{"compound": "niobium oxide phosphate (NbPO5)", "space_group": "P-1, No. 2", "method": "ML-hybrid DFT (HSE06)", "predicted band gap [eV]": 4.31}
{"compound": "NbVO5", "space_group": "Cc", "method": "ML-r2SCAN+U", "remark": "without LO-TO splitting", "top optical phonon [cm⁻¹]": 1023}